a film of B2 PrMg(100) on thortveitite-type Lu$_2$Si$_2$O$_7$(110) was studied in ML-r2SCAN+rVV10 with HSE06 band edges (remark: this method failed a lab check; 4f levels left out), where its n-type Schottky barrier height equals 1.15 eV.
a film of α-Ti$_3$AlC$_2$(0001) on orthorhombic MoO$_3$(100) was studied in ML-r2SCAN+rVV10 with HSE06 band edges (remark: this method failed a lab check), where its n-type Schottky barrier height equals 0.20 eV.
P6/mmm NdGa2(0001) on Pn-3m Ag2O(100) was studied in ML-r2SCAN+rVV10 with HSE06 band edges (remark: this method failed a lab check; 4f levels left out), where its n-type Schottky barrier height equals -0.22 eV.
Within ML-r2SCAN+rVV10 with HSE06 band edges, Im-3m Nb(110) on C2/c GdNbO4(010) (remark: this method failed a lab check; 4f levels left out) is found to have an n-type Schottky barrier height of 0.84 eV.
Within ML-r2SCAN+rVV10 with HSE06 band edges, a film of hexagonal Nb$_5$N$_6$(0001) on cubic ZnS(110), coincidence cell 2 (remark: this method failed a lab check) is found to have an n-type Schottky barrier height of 1.05 eV.
Fm-3m NiSi2(111) on P63mc GaN(10-10) was studied in ML-r2SCAN+rVV10 with HSE06 band edges (remark: this method failed a lab check), where its n-type Schottky barrier height equals 0.93 eV.
P6/mmm HfB2(10-11) on P3121 Se(10-10) was studied in ML-r2SCAN+rVV10 with HSE06 band edges (remark: this method failed a lab check), where its n-type Schottky barrier height equals 1.10 eV.
Pm-3m AuZn(100) on I-42d ZnSnSb2(110) was studied in ML-r2SCAN+rVV10 with HSE06 band edges (remark: this method failed a lab check), where its n-type Schottky barrier height equals 0.33 eV.